Estimates for ideal, clean interfaces

With ML-predicted r2SCAN+rVV10, we obtain for Fm-3m ZrB12(111) on P6/mmm HfB2(0001) a work of separation W_sep of 8.43 J/m².

Calculations on LiCoO₂ (101̄4) (R3̄m) deposited on AgIn₅Se₈ (001) (P4̄2m) with ML-predicted r2SCAN+rVV10 yield a work of separation W_sep of 0.54 J/m².

Calculations on W₂B (001) (I4/mcm) deposited on Bi₂MoO₆ (110) (Pca2₁) with ML-predicted r2SCAN+rVV10 (remark: this method failed a lab check: work of separation) yield a work of separation W_sep of 2.56 J/m².

With ML-predicted r2SCAN+rVV10, we obtain for IrSi (010) (Pnma) deposited on Ti₂GaN (0001) (P6₃/mmc) a work of separation W_sep of 4.97 J/m².

Calculations on Ni₃Ge (110) (Pm3̄m) deposited on GaAsO₄ (011̄2) (P3₁21) with ML-predicted r2SCAN+rVV10 (remark: this method failed a lab check: work of separation) yield a work of separation W_sep of 1.55 J/m².

Calculations on LuPd (100) (Pm3̄m) deposited on Pd₃S (110) (Cmcm) with ML-predicted r2SCAN+rVV10 yield a work of separation W_sep of 4.48 J/m².

Calculations on Ti₃B₄ (001) (Immm) deposited on BaSiF₆ (112̄0) (R3̄m) with ML-predicted r2SCAN+rVV10 (remark: this method failed a lab check: work of separation) yield a work of separation W_sep of 0.62 J/m².

With ML-predicted r2SCAN+rVV10, we obtain for Ta₂AlC (0001) (P6₃/mmc) deposited on SrPd₅ (101̄0) (P6/mmm) a work of separation W_sep of 5.01 J/m².